Neural-network predictions for possibly hypothetical materials (not calculations).

We ran ML-r²SCAN with HSE06 band edges on the GaN (0001)–Nb$_{3}$In interface (remark: this method failed a lab check) and found that its electron barrier height is 0.65 eV. We ran ML-r²SCAN+rVV10 on B-ended CuAl2-structured Ta$_{2}$B (001) with a V (110) overlayer (remark: this method failed a lab check) and found that its work of separation W$_{sep}$ is 5.65 J/m^2. When CaRuRhFe (space group Pmmm) is calculated with ML-r²SCAN, the rigidity modulus is 54 GPa. We ran ML-r²SCAN on the (0001) facet of CsPtGe (space group P6$_{3}$/mmc) and found that its E$_{vac}$ − E$_{F}$ is 1.39 eV. We ran ML-r²SCAN+rVV10 on RbMgSbTe$_{3}$ (space group Cmcm) and found that its conduction-band effective mass is 0.233 m_0. We ran ML-HSE06 with spin–orbit coupling on the Si–Si$_{0.15625}$Ge$_{0.84375}$ heterointerface on a (001) Ge$_{0.9}$Sn$_{0.1}$ substrate (remark: this method failed a lab check) and found that its electron barrier from Si into Si$_{0.15625}$Ge$_{0.84375}$ is 0.71 eV. When (H$_{3}$O)$_{2}$SiF$_{6}$ (space group C2/c) is calculated with ML-r²SCAN and r²SCAN+rVV10, the static k value is 4.62. We ran ML-r²SCAN+rVV10 with HSE06 band edges on the trigonal SiO$_{2}$ (10-11)/orthorhombic KO (010) heterointerface and found that its hole barrier from SiO$_{2}$ into KO is -4.47 eV. We ran ML-r²SCAN on La$_{5}$Co$_{2}$ (space group C2/c) and found that its K$_{0}$ is 35.9 GPa. We ran ML-r²SCANh on Mg3Sn3PoTeO10 (space group Pc) and found that its estimated bandgap energy is 2.23 eV. When Se vacancy in SbB3Se6 (space group P-1) is calculated with ML-HSE (remark: further charges may be stable), the transition level ε(+/0) measured from the VBM is 0.82 eV. When Si12H9MnO3S (space group P21/m) is calculated with ML-r²SCAN+rVV10, the conduction-band effective mass is 1.70 m_0. We ran ML-r²SCAN on NaCuGe (space group I4/mmm) and found that its rigidity modulus is 23.7 GPa. We ran ML-r²SCAN+rVV10 with HSE06 band edges on F on Te's site in Sb2TeSe2 (space group R3m) (in the growth that favours it most) (remark: further charges may be stable) and found that its formation energy with the Fermi level at midgap is 0.86 eV. We ran ML-r²SCAN with HSE06's shift on melt-quenched amorphous Te-Ga (42 at.% Ga, balance Te) (remark: a learned potential made the glass; this method failed a lab check) and found that its estimated optical band gap E$_{g}$ from the Tauc plot is 1.02 eV. We ran ML-HSE on Y$_{2}$AlSSeBr$_{3}$Cl$_{2}$ (space group C2) and found that its estimated bandgap energy is 4.19 eV.